Crystal & Symmetry & Case & Theory & Result \\
\hline
(10$\bar{1}$) Ca$_4$GaSn$_2$Ge surface & Pm & - & ML-DFT-r2SCAN & energy of adsorption of H$_2$O (r²SCAN meta-GGA) -0.9 eV \\
(111) Pd$_2$TiSn surface & Fm$\bar{3}$m & - & an ML model of the study of adsorption in HSE06 (starting from r2SCAN's structures) & E$_{ad}$ of O using HSE06 -1.0 eV \\
(20$\bar{2}$1) Zr$_3$Ta$_3$GaB$_4$N surface & P6$_3$/mmc & - & ML-RPBE & energy of nitrogen adsorption with the revised Perdew–Burke–Ernzerhof (RPBE) functional -1.9 eV \\
Ta7Ti11GaB20 & P-4m2 & (001) surface & ML-DFT-r2SCAN & r²SCAN adsorption energy of F -2.0 eV \\
(0001) Hf$_2$TeO surface & P6$_3$/mmc & - & ML-DFT-r2SCAN & r²SCAN adsorption energy of H -1.1 eV \\
(0001) CuHfTe$_3$ surface & R$\bar{3}$ & - & ML-RPBE & energy of carbon adsorption with the revised Perdew–Burke–Ernzerhof (RPBE) functional 4.2 eV \\
(101) Y$_2$Ni$_2$Al surface & Immm & - & ML-RPBE & energy of nitrogen adsorption with the revised Perdew–Burke–Ernzerhof (RPBE) functional -1.4 eV \\
(100) Y$_2$Mn$_3$Fe$_2$Si$_7$C surface & P1 & - & ML-RPBE & energy of hydrogen adsorption with the revised Perdew–Burke–Ernzerhof (RPBE) functional -0.4 eV \\
(110) CuScSnS$_4$ surface & Imma & - & ML-BEEF-vdW, on RPBE's structures & O adsorption energy (BEEF-vdW) 1.3 eV \\
(121) Ba$_2$InGaO$_5$ surface & Imma & - & an ML model of the study of adsorption in HSE06 (starting from r2SCAN's structures) & E$_{ad}$ of F using HSE06 -0.6 eV \\
(11$\bar{2}$) Fe$_3$Pt$_2$ surface & C2/m & - & an ML model of the study of adsorption in HSE06+D4 (starting from r2SCAN's structures) & ΔE$_{ads}$ of O (HSE06-D4) -0.5 eV \\
(10$\bar{1}$) La$_4$As$_2$TeSe surface & P2/m & - & ML-RPBE & energy of nitrogen adsorption with the revised Perdew–Burke–Ernzerhof (RPBE) functional 0.3 eV \\
(010) LiAlB$_8$ surface & Pmn2$_1$ & - & ML-DFT-r2SCAN & r²SCAN adsorption energy of H -0.9 eV \\
(021) CaMoO$_3$ surface & P$\bar{1}$ & - & ML-RPBE & CO adsorption energy (RPBE) -0.9 eV \\
(112) LiMgNiAl$_3$ surface & C2 & - & ML-RPBE & CO adsorption energy (RPBE) -1.2 eV \\
(0001) Ga$_2$PtSi surface & P6$_3$/mmc & - & ML-DFT-r2SCAN & energy of adsorption of OH (r²SCAN meta-GGA) -0.8 eV \\